These calculated values have been blurred a little, so none is exact

When the first-neighbour pair formed by Ti occupying one Al site and Zn occupying one Al site in alpha-Al2O3 [R-3c] is calculated with approximate HSE06, the (+2/+1) level measured from the valence band maximum is 0.01 eV. When an extra, interstitial nitrogen atom in wurtzite AlN [P63mc] is calculated with approximate HSE06, the -1/-3 ionization level above the VBM is 4.79 eV. We ran approximate HSE06 on Zn on Ga's site next to interstitial H in hexagonal GaN and found that its E_B (neutral) is 4.59 eV. We ran approximate r2SCAN on In in interstitial configuration in charge state +1 in ZnSe [F-43m] (zinc-blende) and found that its hopping barrier for long-range diffusion (in all three dimensions) is 0.58 eV.